Compound	Theory	Remark	Result
interface of SrₓCa₁₋ₓTiO₃ (x = 0.5) with PbTiO₃, (001) orientation, at the in-plane lattice constant of KTaO₃	an ML model of a dielectric-dependent hybrid+SOC	this method failed a lab check	conduction band discontinuity ΔEc (positive if higher in PbTiO₃) -0.2 eV
interface of YScO₃ with NaNbO₃, (001) orientation, at the in-plane lattice constant of YScO₃	an ML model of a dielectric-dependent hybrid+SOC	this method failed a lab check	conduction band discontinuity ΔEc (positive if higher in NaNbO₃) -3.4 eV
interface of β-Al₀.₂₅In₀.₂₅Ga₁.₅O₃ with β-(AlₓGa₁₋ₓ)₂O₃ (x = 0.75), (2̄01) orientation, at the in-plane lattice constant of β-Al₀.₅In₀.₅GaO₃	an ML model of a dielectric-dependent hybrid+SOC	this method failed a lab check	conduction band discontinuity ΔEc (positive if higher in β-Al₁.₅Ga₀.₅O₃) 1.0 eV
KNb0.75Sb0.25O3/LaScO3 on KTaO3(001)	an ML model of a dielectric-dependent hybrid+SOC	this method failed a lab check	conduction band discontinuity ΔEc (positive if higher in LaScO₃) 3.2 eV
interface of BaHfₓGe₁₋ₓO₃ (x = 0.5) with LaScO₃, (001) orientation, at the in-plane lattice constant of PbSnO₃	an ML model of a dielectric-dependent hybrid+SOC	this method failed a lab check	conduction band discontinuity ΔEc (positive if higher in LaScO₃) 0.2 eV
β-Al0.5In0.25Ga1.25O3/β-Al1.5In0.5O3 on β-Al0.25Ga1.75O3(−201)	an ML model of a dielectric-dependent hybrid+SOC	this method failed a lab check	conduction band discontinuity ΔEc (positive if higher in β-Al₁.₅In₀.₅O₃) 0.7 eV
β-AlGaO3/β-Al1.5Ga0.5O3 on β-Ga2O3(001)	an ML model of a dielectric-dependent hybrid+SOC	this method failed a lab check	conduction band discontinuity ΔEc (positive if higher in β-Al₁.₅Ga₀.₅O₃) 0.4 eV
LaInO3/BaSnO3 on LaScO3(001)	an ML model of a dielectric-dependent hybrid+SOC	this method failed a lab check	conduction band discontinuity ΔEc (positive if higher in BaSnO₃) -2.2 eV
KNbO3/PbSnO3 on SrTiO3(001)	an ML model of a dielectric-dependent hybrid+SOC	this method failed a lab check	conduction band discontinuity ΔEc (positive if higher in PbSnO₃) 0.8 eV
sodium antimonate–BiAlxGa1−xO3 (x = 0.75) heterointerface, coherently strained to (001)-oriented LaGaO3	an ML model of a dielectric-dependent hybrid+SOC	this method failed a lab check	conduction band discontinuity ΔEc (positive if higher in BiAl₀.₇₅Ga₀.₂₅O₃) 1.0 eV
β-Al0.75Ga1.25O3/β-Al1.25Ga0.75O3 on β-Al1.5In0.5O3(001)	an ML model of a dielectric-dependent hybrid+SOC	this method failed a lab check	conduction band discontinuity ΔEc (positive if higher in β-Al₁.₂₅Ga₀.₇₅O₃) 0.5 eV
interface of LaScO₃ with YGaₓLu₁₋ₓO₃ (x = 0.25), (001) orientation, at the in-plane lattice constant of KTaO₃	an ML model of a dielectric-dependent hybrid+SOC	this method failed a lab check	conduction band discontinuity ΔEc (positive if higher in YGa₀.₂₅Lu₀.₇₅O₃) 0.0 eV
interface of SrHfₓTi₁₋ₓO₃ (x = 0.75) with PbSnO₃, (001) orientation, at the in-plane lattice constant of NdScO₃	an ML model of a dielectric-dependent hybrid+SOC	this method failed a lab check	conduction band discontinuity ΔEc (positive if higher in PbSnO₃) -1.0 eV
interface of β-(InₓGa₁₋ₓ)₂O₃ (x = 0.125) with β-AlInₓGa₁₋ₓO₃ (x = 0.5), (010) orientation, at the in-plane lattice constant of β-Ga₂O₃	an ML model of a dielectric-dependent hybrid+SOC	this method failed a lab check	conduction band discontinuity ΔEc (positive if higher in β-AlIn₀.₅Ga₀.₅O₃) 0.3 eV
interface of LaₓBi₁₋ₓLuO₃ (x = 0.5) with KNbO₃, (001) orientation, at the in-plane lattice constant of BiScO₃	an ML model of a dielectric-dependent hybrid+SOC	this method failed a lab check	conduction band discontinuity ΔEc (positive if higher in KNbO₃) -1.9 eV
La0.5Bi0.5Ga0.5Y0.5O3/KNbO3 on SrTiO3(001)	an ML model of a dielectric-dependent hybrid+SOC	this method failed a lab check	conduction band discontinuity ΔEc (positive if higher in KNbO₃) -1.9 eV
interface of β-Al₁.₂₅In₀.₅Ga₀.₂₅O₃ with β-Al₀.₂₅In₀.₂₅Ga₁.₅O₃, (2̄01) orientation, at the in-plane lattice constant of β-Al₁.₂₅In₀.₅Ga₀.₂₅O₃	an ML model of a dielectric-dependent hybrid+SOC	this method failed a lab check	conduction band discontinuity ΔEc (positive if higher in β-Al₀.₂₅In₀.₂₅Ga₁.₅O₃) -0.5 eV
interface of NaTaO₃ with Sr₀.₅Pb₀.₅Hf₀.₇₅Ge₀.₂₅O₃, (001) orientation, at the in-plane lattice constant of LaAl₀.₅Ga₀.₅O₃	an ML model of a dielectric-dependent hybrid+SOC	this method failed a lab check	conduction band discontinuity ΔEc (positive if higher in Sr₀.₅Pb₀.₅Hf₀.₇₅Ge₀.₂₅O₃) 0.8 eV
interface of LaScO₃ with BaHfₓTi₁₋ₓO₃ (x = 0.25), (001) orientation, at the in-plane lattice constant of PbZr₀.₂₅Ti₀.₇₅O₃	an ML model of a dielectric-dependent hybrid+SOC	this method failed a lab check	conduction band discontinuity ΔEc (positive if higher in BaHf₀.₂₅Ti₀.₇₅O₃) -2.8 eV
interface of β-Al₀.₂₅In₀.₂₅Ga₁.₅O₃ with β-(InₓGa₁₋ₓ)₂O₃ (x = 0.25), (010) orientation, at the in-plane lattice constant of β-Al₀.₇₅In₀.₅Ga₀.₇₅O₃	an ML model of a dielectric-dependent hybrid+SOC	this method failed a lab check	conduction band discontinuity ΔEc (positive if higher in β-In₀.₅Ga₁.₅O₃) -0.4 eV
Sr0.5Ca0.5SnO3/YInO3 on Sr0.5Pb0.5ZrO3(001)	an ML model of a dielectric-dependent hybrid+SOC	this method failed a lab check	conduction band discontinuity ΔEc (positive if higher in YInO₃) 1.2 eV
interface of β-AlₓIn₁₋ₓGaO₃ (x = 0.75) with β-AlGaO₃, (001) orientation, at the in-plane lattice constant of β-Al₁.₂₅Ga₀.₇₅O₃	an ML model of a dielectric-dependent hybrid+SOC	this method failed a lab check	conduction band discontinuity ΔEc (positive if higher in β-AlGaO₃) 0.6 eV
interface of YScO₃ with SrZrO₃, (001) orientation, at the in-plane lattice constant of KNbO₃	an ML model of a dielectric-dependent hybrid+SOC	this method failed a lab check	conduction band discontinuity ΔEc (positive if higher in SrZrO₃) -1.2 eV
interface of β-AlInₓGa₁₋ₓO₃ (x = 0.5) with β-(InₓGa₁₋ₓ)₂O₃ (x = 0.125), (010) orientation, at the in-plane lattice constant of β-Al₀.₅In₀.₂₅Ga₁.₂₅O₃	an ML model of a dielectric-dependent hybrid+SOC	this method failed a lab check	conduction band discontinuity ΔEc (positive if higher in β-In₀.₂₅Ga₁.₇₅O₃) -0.3 eV